Surrogate-model predictions

According to estimated DFT-r2SCAN, vacancy-assisted diffusion of substitutional magnesium on silicon sites in 3C-SiC (doubly negative) has a migration barrier of 4.06 eV. At the ML-DFT-r2SCAN level, I migration by the interstitial mechanism in HfZrO4 (Pc) (ordered ferroelectric, charge -1) shows a migration barrier of 1.08 eV. At the surrogate DFT-HSE06 level, a defect pair of a nitrogen dopant on a sulfur site and a selenium dopant on a sulfur site in 2H-WS2 shows a binding energy of the complex (energy cost of separating the pair) for neutral defects of -0.02 eV. According to ML-predicted DFT-HSE06, a defect pair of an yttrium dopant on a gallium site and a copper interstitial defect in beta-Ga2O3 has a binding energy of the complex (energy cost of separating the pair) for Y_Ga^× + Cu_i^•• → (Y_Ga-Cu_i)^•• of 0.06 eV. According to estimated DFT-HSE06, a defect pair of an aluminum dopant on a zirconium site and a sodium dopant on a zirconium site in zircon (ZrSiO4) has a binding energy of the complex (energy cost of separating the pair) for Al_Zr^× + Na_Zr^× → (Al_Zr-Na_Zr)^× of 1.13 eV. At the ML-estimated DFT-HSE06 level, a defect pair of a substitutional bismuth dopant and an iron interstitial defect in diamond cubic Si shows a binding energy of the complex (energy cost of separating the pair) for E_F = E_v + E_g/2 of -0.13 eV. According to ML-DFT-r2SCAN, As migration by the interstitial mechanism in La2O3 (P-3m1) (hexagonal, charge +5) has a migration barrier of 1.97 eV. At the ML-DFT-HSE06 level, a defect pair of a tin dopant on an aluminum site and a tellurium dopant on an oxygen site in α-Al2O3 shows a binding energy of the complex (energy cost of separating the pair) for Sn_Al^• + Te_O^•••• → (Sn_Al-Te_O)^••••• of -1.4 eV. According to surrogate DFT-HSE06, a defect pair of a hafnium dopant on a boron site and a boron interstitial in h-BN (remark: shallow levels aren't counted) has a trap level E_t − E_v (2-/1-) of 5.37 eV. According to ML-estimated DFT-HSE06, a defect pair of a hafnium dopant on a cadmium site and an indium dopant on a cadmium site in zinc-blende CdTe (F-43m, no. 216) (remark: shallow levels aren't counted) has a trap level E_t − E_v (1+/3+) of 1.21 eV. At the estimated DFT-r2SCAN level, W migration by the interstitial mechanism in GaN (P63mc) (wurtzite, charge +1) shows a migration barrier of 1.19 eV. At the ML-estimated DFT-HSE06 level, a defect pair of a copper dopant on a silicon site and a magnesium dopant on a germanium site in zinc-blende Si0.5Ge0.5 (ordered alloy) (remark: shallow levels aren't counted) shows a trap level E_t − E_v (1-/0) of 0.26 eV. According to surrogate DFT-HSE06, a defect pair of a carbon dopant on an oxygen site and an iron interstitial defect in wurtzite ZnO (P6_3mc, no. 186) has a binding energy of the complex (energy cost of separating the pair) for neutral defects of 2.06 eV. At the estimated DFT-HSE06 level, Se on P's site next to W on In's site in zinc-blende InP (F-43m) shows a binding energy of the complex (energy cost of separating the pair) for Se_P^• + W_In^•• → (Se_P-W_In)^••• of -0.75 eV. At the surrogate DFT-HSE06 level, Ca on Hf's site next to interstitial H in HfO2 (Pca21) (remark: shallow levels aren't counted) shows a trap depth E_c − E_t (1+/2+) of 5.58 eV. At the ML-predicted DFT-HSE06 level, a defect pair of a substitutional gallium dopant and a chlorine interstitial defect in α-Ge shows a binding energy of the complex (energy cost of separating the pair) for Ga_Ge′ + Cl_i^• → (Ga_Ge-Cl_i)^× of 0.68 eV. According to ML-DFT-HSE06, a defect pair of a substitutional oxygen dopant and a nickel interstitial defect in diamond (C) has a binding energy of the complex (energy cost of separating the pair) for neutral defects of 2.72 eV. According to surrogate DFT-HSE06, a defect pair of a chlorine dopant on an oxygen site and a germanium interstitial in quartz-type GeO2 (remark: shallow levels aren't counted) has a trap level E_t − E_v (1-/0) of 5.26 eV. At the surrogate DFT-HSE06 level, a defect pair of a chlorine interstitial defect and a nitrogen interstitial defect in tetragonal SrTiO3 shows a binding energy of the complex (energy cost of separating the pair) for neutral defects of 0.29 eV. At the ML-DFT-HSE06 level, a defect pair of a silver dopant on an indium site and an yttrium dopant on an indium site in cubic In2O3 (remark: shallow levels aren't counted) shows a trap level E_t − E_v (2-/1-) of 1.48 eV. At the ML-DFT-HSE06 level, diffusion of interstitial antimony in rutile TiO2 (triply positive) shows a migration barrier of 1.54 eV. According to ML-estimated DFT-r2SCAN, diffusion of interstitial nitrogen in bixbyite Y2O3 (singly negative) has a migration barrier of 1.55 eV. According to ML-predicted DFT-HSE06, a defect pair of an arsenic dopant on an oxygen site and an iron interstitial defect in α-quartz SiO2 has a binding energy of the complex (energy cost of separating the pair) for n-type limit, E_F = E_c of 0.64 eV. At the ML-DFT-HSE06 level, a defect pair of a strontium dopant on a zinc site and a nickel interstitial defect in zinc-blende ZnS (remark: shallow levels aren't counted) shows a trap level E_t − E_v (1+/2+) of 0.73 eV. According to estimated DFT-HSE06, Ca on Al's site next to interstitial Cr in wurtzite AlN (P63mc) has a binding energy of the complex (energy cost of separating the pair) for Ca_Al^× + Cr_i^••• → (Ca_Al-Cr_i)^••• of 1.16 eV. According to estimated DFT-r2SCAN, diffusion of interstitial molybdenum in fluorite-type CaF2 (singly positive) has a migration barrier of 1.67 eV. At the ML-predicted DFT-HSE06 level, a defect pair of a beryllium dopant on a zinc site and a selenium vacancy in zinc-blende ZnSe (remark: shallow levels aren't counted) shows a trap level E_t − E_v (0/2+) of 1.46 eV. According to surrogate DFT-HSE06, a defect pair of a carbon dopant on a zirconium site and a sulfur dopant on an oxygen site in monoclinic ZrO2 (P2_1/c, no. 14) has a binding energy of the complex (energy cost of separating the pair) for E_F = E_v + E_g/2 of 2.32 eV. According to ML-estimated DFT-HSE06, a defect pair of a barium dopant on a lanthanum site and a lithium interstitial defect in rhombohedral LaAlO3 has a binding energy of the complex (energy cost of separating the pair) for neutral defects of 5.17 eV. According to surrogate DFT-HSE06, a defect pair of a calcium dopant on a copper site and a sodium dopant on a copper site in cuprite (Cu2O) (remark: shallow levels aren't counted) has a trap depth E_c − E_t (1-/1+) of 0.17 eV. According to ML-DFT-HSE06, a defect pair of a carbon dopant on a scandium site and a cobalt interstitial defect in cubic Sc2O3 has a binding energy of the complex (energy cost of separating the pair) for C_Sc′′′ + Co_i′ → (C_Sc-Co_i)′′′′ of 3.2 eV. According to surrogate DFT-HSE06, a defect pair of a molybdenum-on-sulfur antisite and a tin dopant on a molybdenum site in 2H-MoS2 has a binding energy of the complex (energy cost of separating the pair) for p-type limit, E_F = E_v of 0.95 eV.